Estimated by a model fitted to DFT

According to ML-r2SCAN+rVV10, SrAgP(10-10) covered by Ta2Se(001) (remark: this method failed a lab check: work of separation) has a work of separation of 0.5 J m-2.
According to ML-r2SCAN+rVV10, a film of Pb(111) on OsB2(110) (remark: this method has passed no lab check, and failed one on pairs that react) has a work of separation of 1.5 J m-2.
According to ML-r2SCAN+rVV10, Bi2GeTe4(0001) covered by ZrSi(001) (remark: this method failed a lab check: work of separation) has a work of separation of 0.9 J m-2.
According to ML-r2SCAN+rVV10, P63/mmc NiSb(10-10) on P-1 HfZrO4(001) [baddeleyite (001)] (remark: this method failed a lab check: work of separation) has a work of separation of 0.5 J m-2.
At the ML-r2SCAN+rVV10 level, BaSnO3(100) covered by ZnAl2Te4(100) shows a work of separation of 0.4 J m-2.
According to ML-r2SCAN+rVV10, Pb(111) covered by HfTe2(0001) has a work of separation of 0.5 J m-2.
According to ML-r2SCAN+rVV10, RuSe2(100) covered by Ti3InN(110) (remark: this method failed a lab check: work of separation) has a work of separation of 3.3 J m-2.
According to ML-r2SCAN+rVV10, NaI(100) covered by GeAsSe(001) has a work of separation of 0.2 J m-2.
According to ML-r2SCAN+rVV10, Sr2Nb2O7(010) covered by Ni3Se2(10-11) (remark: this method failed a lab check: work of separation) has a work of separation of 0.4 J m-2.
According to ML-r2SCAN+rVV10, P63/mmc Ti2AlC(0001) on Fm-3m Yb(100) has a work of separation of 2.3 J m-2.
At the ML-r2SCAN+rVV10 level, SnF3(100) covered by FeAs2(101) shows a work of separation of 0.6 J m-2.
According to ML-r2SCAN+rVV10, CaHCl(001) covered by NaYS2(10-14) has a work of separation of 0.6 J m-2.